Calculated results with some random noise added

Compound  Symmetry  System  Theory  Remark  Result
theta-Al2O3  C2/m  Ga on Al's site next to Ga on Al's site  approximate HSE  some electrons of Ga_Al–Ga_Al(-2) may be the host's own; the host may rearrange around Ga_Al–Ga_Al(-2)  transition level above valence band (0/-2) 6.69 eV
monoclinic hafnium oxide  -  complex of a tantalum-on-hafnium substitution and a carbon-on-oxygen substitution (Ta(Hf)–C(O))  approximate HSE  C_O–Ta_Hf(+7) may not be converged; the host may rearrange around C_O–Ta_Hf(+5); C_O–Ta_Hf(+5) may not be converged  transition level above valence band (+7/+5) 1.18 eV